Approximate values: calculated results with some random noise added.

Result for C(Al)–H(i) in α-Al2O3 (R-3c), approximate DFT-r2SCAN level, metastable transition level above valence band (0/-1): about 4.41 eV.
In the approximate DFT-r2SCAN description of N(O)–V(O) in cubic Sc2O3, the metastable transition level above valence band (+3/+2) is about 0.59 eV.
Entry for Al(La)–O(i) in hexagonal La2O3: approximate DFT-HSE06 metastable transition level above valence band (-1/-2) = about 1.0 eV.
The approximate DFT-HSE06 result for the metastable transition level above valence band (+3/+2) of In on Sn's site next to N on O's site in rutile SnO2 (P42/mnm) is about 1.8 eV.
Using approximate DFT-HSE06, we find that the metastable transition level above valence band (+3/+2) for F on O's site next to N on O's site in monoclinic ZrO2 (P21/c) is 1.19 eV.
For As(N)–Li(Ga) in hexagonal GaN (remark: As_N–Li_Ga(+2) can rearrange into a lower defect; As_N–Li_Ga(+2) has rearranged away from the named sites; As_N–Li_Ga can rearrange into a lower defect), the approximate DFT-HSE06 metastable transition level above valence band (+3/+2) is -0.08 eV.
With exchange and correlation described by approximate DFT-HSE06, the metastable transition level above valence band (0/-1) for Al on La's site next to N on O's site in hexagonal La2O3 (P-3m1) is 2.19 eV.
Property: metastable transition level above valence band (0/-1); system: Al on Ga's site next to a vacancy of In in InGaZnO4 (P2/m, an ordered alloy) (remark: the host may rearrange around Al_Ga–v_In(0); Al_Ga–v_In can rearrange into a lower defect); approximate DFT-r2SCAN value: about 0.29 eV.
In the approximate DFT-HSE06 description of a Ba(Hf) center in m-HfO2, the metastable transition level above valence band (-1/-2) is about 1.73 eV.
The approximate DFT-HSE06 value of the metastable transition level above valence band (+1/0) for Mg on In's site next to a vacancy of P in zinc-blende InP (F-43m) is 0.31 eV.
Evaluating the metastable transition level above valence band (-1/-2) for Mg on Hf's site next to Sc on Hf's site in HfO2 (Pca21) with approximate DFT-HSE06 gives 2.04 eV.
Applied to a vacancy of C next to interstitial H in 4H-SiC (P63mc), approximate DFT-r2SCAN gives the metastable transition level above valence band (+3/+2) as about 0.1 eV.
Density functional theory with approximate DFT-HSE06 puts the metastable transition level above valence band (+2/+1) for B on Mg's site next to B on Mg's site in MgO (Fm-3m) at 4.87 eV.
Property: metastable transition level above valence band (+2/+1); system: S(P)–V(P) in zinc-blende GaP (F-43m) (remark: S_P–v_P can rearrange into a lower defect); approximate DFT-HSE06 value: about 0.9 eV.
